Output of a DFT surrogate (not calculations)

Calculations on Cu₂YRuO₆ (space group Fm-3m, cubic) with ML-DFT (r2SCAN) yield a shear modulus of 81 GPa.
With ML-DFT (r2SCAN), we obtain for Ge₂₂BSbO₄₈ (space group C2, monoclinic) a shear modulus of 37 GPa.
Calculations on Ba₂In₅P₅ (space group Pnma, orthorhombic) with ML-r2SCAN+rVV10 yield a shear modulus of 34 GPa.
Calculations on Y7Ni16 (space group I-42m) with ML-DFT (r2SCAN) yield a shear modulus of 46 GPa.
With ML-r2SCAN+U, we obtain for Mg₅Fe₃H₂O₁₀ (space group P1, triclinic) a shear modulus of 81 GPa.
With ML-DFT (r2SCAN), we obtain for Mg2CrInS5 (space group Pmm2) a shear modulus of 28 GPa.
Calculations on C₄H₉Br₂NO₂ (space group P2₁2₁2₁, orthorhombic) with ML-r2SCAN+rVV10 yield a shear modulus of 6 GPa.
With ML-DFT (r2SCAN), we obtain for V₃W₅ (space group Cmmm, orthorhombic) a shear modulus of 98 GPa.
Calculations on Sn₄MgZn (space group P4/mmm, tetragonal) with ML-DFT (r2SCAN) yield a shear modulus of 13 GPa.
Calculations on CaCu₃Ge₂ (space group Imma, orthorhombic) with ML-DFT (r2SCAN) yield a shear modulus of 46 GPa.
Calculations on PbCu₂SeS₂ (space group Cmc2₁, orthorhombic) with ML-DFT (r2SCAN) yield a shear modulus of 16 GPa.
Calculations on CrTi₅V₅ (space group C2/m, monoclinic) with ML-DFT-LDA yield a shear modulus of 39 GPa.
Calculations on KGaGeS₄ (space group P2₁, monoclinic) with ML-DFT (r2SCAN) yield a shear modulus of 11 GPa.
With ML-r2SCAN+U, we obtain for NiTaO4 (space group P2/c) a shear modulus of 82 GPa.
Calculations on AgSn₂As (space group R-3m, rhombohedral) with ML-DFT (r2SCAN) yield a shear modulus of 28 GPa.
With ML-r2SCAN+rVV10, we obtain for Sc6Te3Se2S (space group C2/m) a shear modulus of 46 GPa.